Machine-learning estimates, not calculations

Pm-3m CsCl(110) on I-42d MgSiAs2(001) by surrogate r²SCAN+rVV10 => work of separation per unit area 0.41 J/m^2